Approximate values from a learned model for known or invented materials (not simulated directly).

* 1L BiOCl/Mg (10-10) interface: ML-r2SCAN+rVV10 with HSE06 band edges (remark: this method failed a lab check) φ_Bn -0.5 eV
* 1L MoSSe (Se side down)/Sn (101) interface: ML-r2SCAN+rVV10 with HSE06 band edges (remark: this method failed a lab check) φ_Bn 0.9 eV
* 1L antimonene/TaN (100) interface: ML-r2SCAN+rVV10 with HSE06 band edges (remark: this method failed a lab check) φ_Bn 0.8 eV
* monolayer MoTe2 on Pb(110): ML-r2SCAN+rVV10 with HSE06 band edges (remark: this method failed a lab check) φ_Bn 0.4 eV
* 1L BiOBr/AuAl2 (111) interface: ML-r2SCAN+rVV10 with HSE06 band edges (remark: this method failed a lab check) φ_Bn -0.5 eV
* 1L MoSi2N4/Pd (111) interface: ML-r2SCAN+rVV10 with HSE06 band edges (remark: this method failed a lab check) φ_Bn 0.7 eV
* 1L SnS2/TiSe2 interface: ML-r2SCAN+rVV10 with HSE06 band edges (remark: this method failed a lab check) φ_Bn 0.5 eV
* 1L ZrNCl/Hf (0001) interface: ML-r2SCAN+rVV10 with HSE06 band edges (remark: this method failed a lab check) φ_Bn -0.2 eV